Machine-learning estimates, not calculations

1. wurtzite GaN, Y on Ga's site next to interstitial K: ML-HSE06 binding energy evaluated at mid-gap 0.11 eV
2. α-Al2O3, first-neighbour pair formed by the Ge-on-Al substitution and Nb at a site normally held by Al: ML-estimated HSE06 energy lowering upon pairing, Ge_Al(-1) + Nb_Al(-2) → Ge_Al–Nb_Al(-3) 0.64 eV
3. rock-salt MgO, first-neighbour pair formed by one B atom in place of a host Mg atom and P occupying one O site: surrogate HSE06 (remark: shallow levels aren't counted) +6/+4 level, VBM-referenced 0.26 eV
4. wurtzite ZnO (space group P63mc), nearest-neighbor pair of P on the Zn site and F substituting for O: ML-estimated HSE06 binding energy (positive if they attract) (between neutral defects) -0.26 eV